Machine-learning estimates, not calculations

- V$_3$Sb(100) [Pm$\bar{3}$n]/Pb(100) [Fm$\bar{3}$m] junction: ML-estimated r2SCAN+rVV10 work of separation 1.98 J/m²
- Nb$_2$B$_3$(010) [Cmcm]/V$_3$B$_2$(100) [P4/mbm] junction: ML-estimated r2SCAN+rVV10 work of separation 5.46 J/m²
- GdAlO$_3$(001) [Pnma]/GaSb(110) [F$\bar{4}$3m] junction: ML-estimated r2SCAN+rVV10 work of separation 0.65 J/m²
- P4/mbm Nb3Si2(100) on P6/mmm VB2(10-12): ML-estimated r2SCAN+rVV10 work of separation 4.16 J/m²
- Fm-3m ZrO2(110) on R-3 Ba2BiSbO6(10-14): ML-estimated r2SCAN+rVV10 work of separation 2.1 J/m²
- Ta$_2$C(01$\bar{1}$1) [P$\bar{3}$m1]/NbTe$_2$(10$\bar{1}$) [C2/m] junction: ML-estimated r2SCAN+rVV10 work of separation 1.55 J/m²
- LaTe(100) [Fm$\bar{3}$m]/LaCd(100) [Pm$\bar{3}$m] junction: ML-estimated r2SCAN+rVV10 work of separation 1.18 J/m²
- W(110) [Pm$\bar{3}$n]/BeTe(110) [F$\bar{4}$3m] junction: ML-estimated r2SCAN+rVV10 (remark: this method failed a lab check: work of separation) work of separation 2.15 J/m²
- Ir$_4$Si$_5$(001) [P2$_1$/m]/PbZrO$_3$(011) [Pbam] junction: ML-estimated r2SCAN+rVV10 (remark: this method failed a lab check: work of separation) work of separation 2.29 J/m²
- YCu$_5$(11$\bar{2}$1) [P6/mmm]/Re(10$\bar{1}$1) [P6$_3$/mmc] junction: ML-estimated r2SCAN+rVV10 work of separation 3.91 J/m²
- Fm-3m Co2FeSi(111) on Pm-3m NiAl(110): ML-estimated r2SCAN+rVV10 work of separation 3.83 J/m²
- InI(010) [Cmcm]/ZnSb$_2$O$_6$(100) [P4$_2$/mnm] junction: ML-estimated r2SCAN+rVV10 work of separation 0.6 J/m²